Estimates for ideal, clean interfaces

ML-estimated r²SCAN+rVV10 gives a Co2FeAl(110) [Fm-3m]/Mo3Al2C(110) [P4_132] stack a work of separation of 3.8 J m⁻².

ML-estimated r²SCAN+rVV10 predicts that P63/mmc Ru(10-11) on P-3m1 SiTe2(01-11) has a work of separation of 3.29 J m⁻².

ML-estimated r²SCAN+rVV10 gives I4/m Zr5Te4(110) on F-43m SiGe(110) (remark: this method failed a lab check: work of separation) a work of separation of 1.17 J m⁻².

ML-estimated r²SCAN+rVV10 predicts that Cu(111) on top of Hf-terminated SrHfO3(010) (remark: this method failed a lab check: a work of adhesion's change between two substrates) has a work of separation of 1.18 J m⁻².

ML-estimated r²SCAN+rVV10 predicts that a Gd2BiO2(103) [I4/mmm]/NbSe2(0001) [P6_3/mmc] stack has a work of separation of 1.05 J m⁻².

ML-estimated r²SCAN+rVV10 predicts that a NbN(10-10) [P-6m2]/Ba2CaWO6(110) [I4/m] stack (remark: this method failed a lab check: work of separation) has a work of separation of 1.78 J m⁻².

ML-estimated r²SCAN+rVV10 gives a LaTe(100) [Fm-3m]/Ag2SiO3(001) [P2_12_12_1] stack (remark: this method failed a lab check: work of separation) a work of separation of 1.96 J m⁻².

ML-estimated r²SCAN+rVV10 predicts that a Hf2Si(101) [I4/mcm]/HfO2(100) [Pca2_1] stack (remark: this method failed a lab check: work of separation) has a work of separation of 2.1 J m⁻².

ML-estimated r²SCAN+rVV10 gives a Hf3Al3C5(0001) [P6_3/mmc]/PrPt2(111) [Fd-3m] stack a work of separation of 3.37 J m⁻².

ML-estimated r²SCAN+rVV10 gives an Ir4Si5(001) [P2_1/m]/Pb(111) [Fm-3m] stack a work of separation of 2.03 J m⁻².

ML-estimated r²SCAN+rVV10 gives a V2AlC(0001) [P6_3/mmc]/Nb5Ge3(101) [I4/mcm] stack a work of separation of 4.67 J m⁻².

ML-estimated r²SCAN+rVV10 predicts that a TaO2(100) [P4_2/mnm]/MoP(10-11) [P-6m2] stack has a work of separation of 1.79 J m⁻².

ML-estimated r²SCAN+rVV10 gives P-31m CaSb2O6(10-12) on I4/mmm RbAgO(110) a work of separation of 0.81 J m⁻².

ML-estimated r²SCAN+rVV10 gives P4/nmm LiOH(001) on R-3m RbLaO2(10-14) a work of separation of 0.57 J m⁻².

ML-estimated r²SCAN+rVV10 gives a CrB4(001) [Pnnm]/BaGeO3(001) [P2_12_12_1] stack (remark: this method failed a lab check: work of separation) a work of separation of 1.45 J m⁻².

ML-estimated r²SCAN+rVV10 gives an YP(100) [Fm-3m]/Ta2B(001) [I4/mcm] stack a work of separation of 2.88 J m⁻².

ML-estimated r²SCAN+rVV10 gives Pm-3m TmAu(110) on P63/mmc Zr(0001) a work of separation of 2.88 J m⁻².

ML-estimated r²SCAN+rVV10 gives a SrS2(100) [I4/mcm]/WSe2(0001) [P6_3/mmc] stack a work of separation of 0.37 J m⁻².

ML-estimated r²SCAN+rVV10 gives a TaAs(103) [I4_1md]/YSF(0001) [P6_3/mmc] stack (remark: this method failed a lab check: work of separation) a work of separation of 0.6 J m⁻².

ML-estimated r²SCAN+rVV10 predicts that a SrGa4(103) [I4/mmm]/MgGeAs2(110) [I-42d] stack (remark: this method failed a lab check: work of separation) has a work of separation of 1 J m⁻².

ML-estimated r²SCAN+rVV10 gives I41md NbP(103) on Imm2 SrSi6N8(010) (remark: this method failed a lab check: work of separation) a work of separation of 1.55 J m⁻².

ML-estimated r²SCAN+rVV10 gives Fm-3m ThN(110) on Pcca BiGaO3(010) (remark: this method failed a lab check: work of separation) a work of separation of 2.55 J m⁻².

ML-estimated r²SCAN+rVV10 predicts that a NbTe2(20-1) [C2/m]/Ho(0001) [P6_3/mmc] stack has a work of separation of 2.08 J m⁻².

ML-estimated r²SCAN+rVV10 predicts that a Ti2O(10-10) [P-3m1]/GaF3(01-12) [R-3c] stack (remark: this method failed a lab check: work of separation) has a work of separation of 3 J m⁻².

ML-estimated r²SCAN+rVV10 predicts that a Ta2C(0001) [P-3m1]/Sn(101) [I4_1/amd] stack has a work of separation of 3.36 J m⁻².

ML-estimated r²SCAN+rVV10 gives a PmPo(100) [Fm-3m]/V3S(110) [I-42m] stack a work of separation of 1.83 J m⁻².

ML-estimated r²SCAN+rVV10 predicts that a Ta2N(10-10) [P-31m]/C(100) [Fd-3m] stack (remark: this method failed a lab check: work of separation) has a work of separation of 4.11 J m⁻².

ML-estimated r²SCAN+rVV10 predicts that a W5Si3(101) [I4/mcm]/ZnF2(101) [P4_2/mnm] stack (remark: this method failed a lab check: work of separation) has a work of separation of 1.47 J m⁻².

ML-estimated r²SCAN+rVV10 gives a MgCu2(110) [Fd-3m]/Zr(0001) [P6_3/mmc] stack a work of separation of 3.28 J m⁻².

ML-estimated r²SCAN+rVV10 predicts that a SrZrN2(10-14) [R-3m]/RbTmS2(10-14) [R-3m] stack has a work of separation of 0.88 J m⁻².

ML-estimated r²SCAN+rVV10 gives a BN(110) [F-43m]/PbS(111) [Fm-3m] stack a work of separation of 0.43 J m⁻².

ML-estimated r²SCAN+rVV10 gives I41md NbP(001) on I4/mmm Ba4As2O(001) (remark: this method failed a lab check: work of separation) a work of separation of 1.7 J m⁻².